# Approximate values from a learned model (not simulated directly)

## TiV in contact with amorphous SiO<sub>2</sub>
ML-DFT (r2SCAN) results
remark: a learned potential made the glass
W<sub>sep</sub> (unrelaxed): 3.12 J m⁻²

## Ti<sub>3</sub>Pd in contact with amorphous HfO<sub>2</sub>, interfacial oxygen 2 nm⁻²
ML-DFT (r2SCAN) results
remark: a learned potential made the glass
W<sub>sep</sub> (unrelaxed): 3.86 J m⁻²

## crystalline Re<sub>3</sub>TaC<sub>4</sub> in contact with amorphous Al<sub>2</sub>O<sub>3</sub>, interfacial oxygen 2 nm⁻²
ML-DFT (r2SCAN) results
remark: a learned potential made the glass
W<sub>sep</sub> (unrelaxed): 2.21 J m⁻²

## Au<sub>3</sub>Ga in contact with amorphous ZrO<sub>2</sub>
ML-DFT (r2SCAN) results
remark: a learned potential made the glass
W<sub>sep</sub> (unrelaxed): 0.97 J m⁻²